1. intermetallic MoMn2Co (space group Fm-3m): ML-r2SCAN shear modulus 96 GPa
2. ScPd (space group P63/mmc): ML-r2SCAN phonon-limited resistivity at 300 K 18.3 μΩ cm
3. H32C32Br2N6O7 (space group P2/c): ML-r2SCAN+rVV10 electron effective mass 10.6 electron masses
4. zirconium gallium carbide ZrGa8C7 (space group R-3m), neutral gallium monovacancy, Ga-rich conditions: ML-r2SCAN formation energy 2.17 eV